Estimates, from a fitted model

Columns: ML-estimated band gap [eV]; ML-estimated formation enthalpy [eV per atom]; ML-estimated linear expansion coefficient [ppm/°C]; ML-estimated elastic modulus E [gigapascals]; ML-estimated mean atomic volume [Å³ per atom]
LiZr2BiO6 3.4 -2.8 9 150 12.91
Al0.6B0.4N 5.9 -1.4 4.1 370 9.04
KEuSn7Se3S13 1.7 -0.71 13 37 25.9
Bi3Ta2FeS11 0.9 -0.65 12 57 22.4
NaMoH3S2O9 3.5 -1.5 26 38 12.11
ZrTi2O6 (space group P-31m, trigonal) 3.5 -3.4 7.5 240 10.96
Rb2Zn(SiSe3)2 2.9 -1.0 23 29 28.8
Bi11.92GeO20Y0.08 3.2 -1.4 13 80 15.83
Li6Zr2Ti3Te3O22 3.6 -2.5 12 200 10.59
K1.8Cs0.2PtI6 1.3 -0.9 40 16 38.5
Er3Hg0.5SiS6.85O0.15 2.6 -1.8 10 90 20.5
Er2RbS5.95Se1.05Si 2.7 -1.6 15 53 24.2
SrMg2Bi2 0.44 -0.68 15 59 31.6
Fe2Ag6O5 1.3 -0.64 13 57 13.99
K6Ge2Se7 2.4 -1.1 28 21 32.1
SnH5CI0.84Br2.16N2 2.2 -0.38 28 14 18.43
Cd0.5In1.35Ga0.9Ag0.25Te4 1.0 -0.43 10 40 33.0
Sb2S2.88Te0.12 1.6 -0.27 19 37 24.8
In0.7Cr0.3GeTe3 0.51 -0.29 13 37 30.2
ZnMn1.98Tl0.02O4 2.0 -2.0 8 170 10.83
Sm0.04Nd2.96WCl3O6 (space group P63/m, hexagonal) 3.6 -3.1 12 130 15.31
CdIn4Sb4S 0.36 -0.23 6.2 51 32.1
NaTaO2.7S0.3 3.0 -2.7 12 160 13.31
Mo0.27W0.73S2 2.1 -0.9 7.1 100 17.75